Formula  Space group  Case  Functional  Remark  Result
Cs3Zr4Np2Sb3O24  C2, monoclinic  -  ML-DFT-r2SCAN  -  estimated VBM–CBM gap 1.23 eV
PdAl2Br8  C2/m, monoclinic  -  ML-r²SCAN+rVV10  -  ΔHf -0.97 eV atom⁻¹
orthorhombic SiS2(100) on top of cubic GaP(110)  -  -  ML-r²SCAN+rVV10 with HSE06 band edges  -  valence band offset ΔEv (positive if lower in GaP) -1.43 eV
amorphous molybdenum-lanthanum-boron (75 at.% Mo, 2 at.% La and 23 at.% B)  -  -  ML-DFT-r2SCAN  a learned potential made the glass  mass density 9.11 g/cm^3
CuCrP2O6  C2/c, monoclinic  -  ML-r²SCAN+rVV10  -  elastic shear modulus 42.2 GPa
Fm-3m Au(100) on P-43m Cu3NbS4(100)  -  -  ML-r²SCAN+rVV10 with HSE06 band edges  this method failed a lab check  Ec − EF at the interface 1.12 eV
PbIn2O4  Ama2, orthorhombic  temperature: 300  ML-DFT-r2SCAN  -  isotopically pure average lattice thermal conductivity at 300 K (r2SCAN, BTE) 1.53 W m-1 K-1
apatite-type NaSr3Gd(PO4)3F  -  300 K  ML-DFT-r2SCAN  -  kL (no isotope scattering) 1.33 W m-1 K-1
Nb3Rh  Pm-3n  (111) surface  ML-DFT-r2SCAN  -  E_vac − EF 3.73 eV
Mg3Pd4As  P21  -  ML-DFT-r2SCAN  -  bulk resistivity at room temperature 29.0 uOhm cm
Lu5Si3/H-terminated diamond(100) interface  -  -  ML-r²SCAN with HSE06 band edges  this method failed a lab check  Ec − EF at the interface 4.35 eV
C18H18N4O6  P1, triclinic  -  ML-DFT-r2SCAN  -  ε_inf 2.97
non-crystalline Mg-doped SiO2 (24 cation % Mg)  -  -  an ML model of a learned potential  -  mass density 2.33 g/cm^3
amorphous SiO2/HfO2 with an oxide layer of 75% Lu and 25% V  -  -  ML-DFT-r2SCAN  a learned potential made the glass; this method failed a lab check; the HfO2 is largely crystalline  Vt shift -0.171 V
LuSi/AlN(10-10) interface  -  -  ML-DFT-r2SCAN  -  interfacial energy γ 1.85 J/m2
non-crystalline Zn-Si-Sn-O (cation ratio Zn:Si:Sn = 51:33:16)  -  -  ML-r²SCAN+rVV10  a learned potential made the glass  Young modulus 89 GPa
SrZn(AsO4)(OH)  P212121  -  ML-DFT-r2SCAN  without LO-TO splitting  highest-frequency Γ mode without LO–TO splitting 3464 cm⁻¹
non-crystalline Si-Y-Mg-O (cation ratio Si:Y:Mg = 75:19:6)  -  -  ML-DFT-r2SCAN  a learned potential made the glass  energy of formation -3.07 eV atom⁻¹
TaPt3(111) surface  Pm-3m, cubic  -  ML-BEEF-vdW, on RPBE's structures  -  E_ads of CH3 (BEEF-vdW) 0.51 eV
MnFe2Ge2  Pmma  -  ML-DFT-r2SCAN  -  plasma energy 2.87 eV
BaSrCa4  F-43m, cubic  neutral v_Ca center, calcium chemical potential at its upper limit  ML-DFT-r2SCAN  -  ΔEf 0.83 eV
C15 YNi2(111) deposited on tetragonal CuGaSe2(110)  -  -  ML-r²SCAN+rVV10  this method failed a lab check  W_sep 2.40 J/m2
Tl2CoGeS4  Pc, monoclinic  -  ML-DFT-r2SCAN  -  CBM effective mass 4.7 m₀
NaInSc2N2(0001) surface  P6_3/mmc, hexagonal  -  ML-DFT-r2SCAN  -  surface energy σ 0.47 J/m2